Estimated by a model fitted to DFT

Formula & Method & Remark & Work of separation per unit area [J m-2] \\
\hline
CuAl2(110)/Ru(10-11) stack & surrogate r2SCAN+rVV10 & - & 4.99 \\
Fd-3m ZrW2(111) on P63/mmc Er(0001) & surrogate r2SCAN+rVV10 & - & 3.96 \\
C2/m Sr2Ru3O10(10-1) on Pnma Sb2S3(100) & surrogate r2SCAN+rVV10 & this method failed a lab check: work of separation & 0.51 \\
Co2B(101)/BiNbO4(110) stack & surrogate r2SCAN+rVV10 & this method failed a lab check: work of separation & 1.6 \\